ML estimates for known or invented materials.

* Cd3Ga2Se6 (R-3m), (10-17) surface: ML-r2SCAN valence band maximum below the vacuum level 5.5 eV
* TiO(CO3) (Pnma): ML-r2SCAN ion-clamped dielectric constant (r²SCAN) 4.2
* RbCrS2 (R-3m): ML-r2SCAN low-frequency dielectric constant 10
* monolayer Bi2Se3 on Rh(111): ML-r2SCAN+rVV10 with HSE06 band edges (remark: this method failed a lab check) E_c − E_F at the interface -0.7 eV
* In3Ga3SbTe6As (P-1): ML-r2SCAN+rVV10 mean κ_lat at 300 K with no phonon–isotope scattering (r2SCAN phonon BTE) 3.1 W/m-K
* monolayer MoSi2N4/lead(110) interface: ML-r2SCAN+rVV10 unrelaxed work of adhesion 0.3 J m⁻²
* AgCd2GaTe4 (I-42m): ML-r2SCAN and r2SCAN+rVV10 ε_∞ 9
* cubic titanium nitride (100)/monoclinic scandium disilicate (010) Schottky contact: ML-r2SCAN+rVV10 with HSE06 band edges (remark: this method failed a lab check) E_c − E_F at the interface 1.7 eV
* Ce2Ta3Cr6Rh2 (Fd-3m): ML-r2SCAN room-temperature resistivity 110 micro-ohm cm
* MnGe15Se3S13 (Pnma), F_Se, at the allowed chemical potentials that minimize its formation energy: ML-r2SCAN+rVV10 with HSE06 band edges (remark: further charges may be stable) defect formation energy at mid-gap 1.2 eV
* LaIr5/β-Ga2O3(100) interface: ML-r2SCAN with HSE06 band edges (remark: this method failed a lab check) E_c − E_F at the interface 0.4 eV
* La12As2P4Se3S6 (C2/m): ML-r2SCAN low-frequency dielectric constant 24
* Pb2In3PaTe6 (C2/m): ML-HSE06 ε_∞ 14
* Mg2AsPO7(010) slab (Cm): ML-r2SCAN surface energy per unit area 1.1 J m⁻²
* NbHfN (P4/nmm), interchange of one Hf atom and one Nb atom, charge: 0: ML-r2SCAN site-exchange energy for two neighboring atoms 0.4 eV
* tetragonal K2HgO2(001)/cubic barium stannate (100) interface: ML-r2SCAN+rVV10 with HSE06 band edges E_v(K2HgO2) - E_v(BaSnO3) -0.7 eV
* KNaMnF6 (R3): ML-r2SCAN+U formation enthalpy -2.9 eV/atom
* BaPd5Ge3(001) slab (Cmcm): an ML model of the study of adsorption in HSE06+D4 (starting from r2SCAN's structures) adsorption energy E_ads of CO calculated using HSE06 with the D4 dispersion correction -1.5 eV
* YxBi1−xLuO3 (x = 0.5)/SrZrxHf1−xO3 (x = 0.25) heterostructure (substrate: PbSnO3(001)): an ML model of a dielectric-dependent hybrid + spin-orbit coupling (remark: this method failed a lab check) E_v(Y0.5Bi0.5LuO3) - E_v(SrZr0.25Hf0.75O3) 1.5 eV
* amorphous (HfO2)0.59(Al2O3)0.114(TiO2)0.205(La2O3)0.09: ML-r2SCAN with HSE06's shift (remark: a learned potential made the glass; this method failed a lab check) predicted Tauc optical gap 4.4 eV
* Cr (Im-3m), dilute Ru impurity: ML-r2SCAN solution enthalpy referenced to the pure solute element 0.4 eV
* PuTiSi2O2F12 (P-1): ML-r2SCAN+rVV10 electron effective mass m* 41 m_e
* Nb3ReAu2 (P2/m), Re migration by the interstitial mechanism, path: the easiest: ML-r2SCAN on a learned potential's paths E_mig 0.7 eV
* Cr(110) on Ca-ended CaSnO3(010) (orthorhombic perovskite structure): ML-r2SCAN+rVV10 (remark: this method failed a lab check) work of interfacial separation per unit area 1.4 J m⁻²